ML-r²SCAN predicts that Li2CO2 (space group I4/mmm) (at 300 K) has a lattice component of thermal conductivity (κl) of 7.0 W/m·K. ML-r²SCAN gives Ba2AuI3 (space group P21/m) (at 300 K) a lattice component of thermal conductivity (κl) of 0.45 W/m·K.